Values estimated by a neural network for known or invented materials:

We ran ML-HSE06 with spin–orbit coupling on ZnSe/Sn₀.₁₂₅Si₀.₈₇₅ on a (110) Zn₀.₄₃₇₅Mg₀.₅₆₂₅S₀.₆₈₇₅Te₀.₃₁₂₅ substrate (remark: this method failed a lab check) and found that its electron barrier from the first layer into the second is -0.2 eV.
When AlSb/Hg₀.₀₆₂₅Zn₀.₃₇₅Mg₀.₅₆₂₅Se₀.₈₁₂₅Te₀.₁₈₇₅ on a (110) ZnTe substrate is calculated with ML-HSE06 with spin–orbit coupling (remark: this method failed a lab check), the electron barrier from the first layer into the second is -0.7 eV.
We ran ML-HSE06 with spin–orbit coupling on Ga₀.₄₃₇₅In₀.₅₆₂₅As/GaSb₀.₁₈₇₅As₀.₈₁₂₅ on a (110) GaAs substrate (remark: this method failed a lab check) and found that its electron barrier from the first layer into the second is 0.4 eV.
When GaAs/Ga₀.₃₇₅In₀.₆₂₅As on a (001) In₀.₇₅Al₀.₂₅As substrate is calculated with ML-HSE06 with spin–orbit coupling (remark: this method failed a lab check), the electron barrier from the first layer into the second is -0.2 eV.
We ran ML-HSE06 with spin–orbit coupling on In₀.₈₁₂₅Al₀.₁₈₇₅As₀.₈₇₅Sb₀.₁₂₅/Al₀.₆₈₇₅Ga₀.₃₁₂₅As₀.₆₂₅Sb₀.₃₇₅ on a (001) InP substrate (remark: this method failed a lab check) and found that its electron barrier from the first layer into the second is 0.9 eV.
We ran ML-HSE06 with spin–orbit coupling on In₀.₁₂₅Al₀.₈₁₂₅Ga₀.₀₆₂₅N/In₀.₁₈₇₅Al₀.₆₂₅Ga₀.₁₈₇₅N on a (0001) Al₀.₁₈₇₅Ga₀.₈₁₂₅N substrate (remark: this method failed a lab check) and found that its electron barrier from the first layer into the second is -0.4 eV.
We ran ML-HSE06 with spin–orbit coupling on Ga₀.₇₅In₀.₂₅As/ZnSe on a (110) In₀.₁₈₇₅Ga₀.₈₁₂₅As substrate (remark: this method failed a lab check) and found that its electron barrier from the first layer into the second is 0.3 eV.
When In0.3125Ga0.6875As/In0.0625Ga0.9375As0.75P0.25 on GaAs(001) is calculated with ML-HSE06 with spin–orbit coupling (remark: this method failed a lab check), the electron barrier from the first layer into the second is 0.3 eV.